Estimated by a model fitted to DFT

formula  method  remark  work of separation [J/m²]
Pnma MoGe2(001) on I4/mmm MoSi2(101)  surrogate r2SCAN+rVV10  -  3.28
Nd(0001) grown on Fe3Al2Si3(001)  surrogate r2SCAN+rVV10  this method failed a lab check: work of separation  2.99
MgB2(10-11) grown on bcc W(110)  surrogate r2SCAN+rVV10  -  4.4
TaN(10-10) (P-62m) grown on NbSe2(0001)  surrogate r2SCAN+rVV10  -  2.25
Hf2S(10-10) grown on PtTe(0001)  surrogate r2SCAN+rVV10  -  1.1
Mn2Au(001) grown on AgGaSe2(110)  surrogate r2SCAN+rVV10  this method failed a lab check: work of separation  1.85
interface between Cu(001) and PtSi(210) (MnP structure)  surrogate r2SCAN+rVV10  this method has passed no lab check, and failed one on pairs that react  2.65
IrGe(101) grown on Mo2B(101)  surrogate r2SCAN+rVV10  -  4.16